Machine-learning estimates for known or invented materials (not first-principles results).

crystalline Ru3Hf on amorphous Al2O3 with 2 O/nm² between them was studied in ML-r²SCAN (remark: a learned potential made the glass; this method failed a lab check), where its effective workfunction Φ_eff equals 4.39 eV.
Within ML-r²SCAN, the (001) surface of PrScO3 [Pnma] is found to have a γ_surf of 1.44 J/m^2.
Within ML-r²SCAN+rVV10, Mn₂C₇O₇S₂ [I-4m2, No. 119] is found to have a G-modulus of 5.0 GPa.
NiFe₄W₃O₁₆ [C2, No. 5] was studied in ML-HSE06, where its high-frequency dielectric constant ε_∞ equals 5.56.
Mn₃Lu on a HfSiO₄ substrate was studied in ML-r²SCAN (remark: a learned potential made the glass; this method failed a lab check), where its effective workfunction Φ_eff equals 3.79 eV.
Within ML-r²SCAN, the Ni₂Ge/6H-SiC(0001) metal-semiconductor junction is found to have an interfacial energy per unit area (γ_int) of 1.45 J/m^2.
Ca2Y3NpN6 [C2/m] (at 300 K) was studied in ML-r²SCAN, where its isotopically pure κ_ph equals 9.7 W/m·K.
Within ML-r²SCAN+rVV10, the (11-1) surface of Cs15Rb5Zn4Ge4Br12 [P21] is found to have a VBM depth below vacuum of 2.23 eV.